Surrogate-model predictions

formula & method & remark & work of separation [J/m²] \\
\hline
Pm-3m NdZn(100) on F-43m CdTe(110) & ML-predicted r²SCAN+rVV10 & this method failed a lab check: work of separation & 1.5 \\
Cmce Ga(100)/Cmcm LaRh(111) junction & ML-predicted r²SCAN+rVV10 & - & 2.3 \\
P6/mmm BaAg$_{5}$(10$\bar{1}$0)/Pmn2$_{1}$ Te$_{2}$SO$_{7}$(010) junction & ML-predicted r²SCAN+rVV10 & this method failed a lab check: work of separation & 0.8 \\
Pm$\bar{3}$m ThRh$_{3}$(110)/F$\bar{4}$3m GaAs(110) junction & ML-predicted r²SCAN+rVV10 & this method failed a lab check: work of separation & 3.4 \\
P$\bar{3}$m1 Sb$_{2}$Te(0001)/I$\bar{4}$2m Ag$_{2}$ZnSnS$_{4}$(001) junction & ML-predicted r²SCAN+rVV10 & this method failed a lab check: work of separation & 0.5 \\
R-3m Ti5Al2C3(0001) on Imma Zn2SnO4(101) [spinel (111)] & ML-predicted r²SCAN+rVV10 & this method failed a lab check: work of separation & 3.1 \\
I4/mmm TiAl$_{3}$(112)/Fm$\bar{3}$m Pd(100) junction & ML-predicted r²SCAN+rVV10 & - & 4.6 \\
C2/m Ta$_{2}$Te$_{3}$(20$\bar{1}$)/Im$\bar{3}$m K(110) junction & ML-predicted r²SCAN+rVV10 & - & 0.8 \\
Fd$\bar{3}$m C(110)/P6$_{3}$mc ZnO(11$\bar{2}$0) junction & ML-predicted r²SCAN+rVV10 & - & 1.7 \\
P63/mmc WS2(0001) on R-3m RbNdS2(0001) & ML-predicted r²SCAN+rVV10 & - & 0.2 \\
P$\bar{6}$m2 LiPd(0001)/P4$_{1}$32 Ta$_{3}$Al$_{2}$C(100) junction & ML-predicted r²SCAN+rVV10 & - & 3.6 \\
I$\bar{4}$2d CuGaS$_{2}$(110)/Fm$\bar{3}$m K$_{2}$S(110) junction & ML-predicted r²SCAN+rVV10 & - & 0.7 \\